# Machine-learning estimates for materials that may not exist

Calculations on TaTi3Ni4B2As2N2 in P3m1 with ML-r2SCAN yield a visible light transmittance of a 10 nm film of 22.3 %.